Estimates, from a fitted model

For each compound: ML-estimated total thermal conductivity [W m⁻¹ K⁻¹]; ML-estimated volume per atom V₀ [Å^3]; ML-estimated Debye temperature [K]; ML-estimated bulk modulus [GPa]; ML-estimated polycrystalline shear modulus [GPa]
BaDy2S4, 1.54 25 272 66 33.8
Co6LaP5, 11.8 13.1 492 160 96
Er2Si3Rh0.97Pd0.03, 10.1 18.4 375 110 69
CsTeI2Br, 0.308 43 109 12 6.1
DyAsSe, 1.97 22 284 90 48.8
NbNa2Se5, 1.01 26 178 23 10.1
CuCr1.47Sn0.53S4, 1.45 17.9 318 80 36.7
SrCdP2 (I-42d), 1.83 23 283 55 32.9
Fe2Cs3Se4, 1.11 34 143 18 8.1
As0.03P0.97, 13.9 20 303 24 19.9
Nd2ScAsSe7, 0.69 24 242 61 28.2
Ga2Zn2O5, 12.1 11.1 474 170 59
TiI2O7, 1.34 14.5 287 37 25.2
Ho1.98Tm0.02Ni2Pb, 21.2 20 218 80 34.3
Al2Na2H2OF8, 2.32 10.7 482 51 30.7
Se0.98W0.02O3, 3.84 14.9 241 18 12.7
RuK4O4, 1.94 18.7 282 39 16.1
Cd0.4Mg0.6Se, 2.68 27 216 51 15.8
Bi4Ni4Ti3, 3.69 19.3 269 100 43.2
MnTa2Se6, 3.46 22 186 42 22.3
SnBr4O12, 1.80 15.6 233 24 14.9
GaSiTe3, 1.06 30 184 33 15.7
K0.94Na0.06I, 1.55 43 131 12 6.0
Ga2Ca5Sb6, 1.38 29 243 44 25.2
Ba0.67Sr0.33SnO3, 3.73 13.7 516 170 96
NaYTe2, 1.98 31 206 31 19.5
CuTaS2, 6.8 16.6 274 110 49.2
YbEu2BrO4, 3.44 16.3 290 100 44.5
Zr1.09Hf0.03Ru0.98Bi0.9 (F-43m), 5.1 21 239 140 52
CuCr1.27Sn0.73S4, 1.35 18.3 310 79 35.6
CeFe4P10.8Bi1.2, 8.5 15.0 550 140 108
YSBiSe2, 1.13 27 200 48 23.4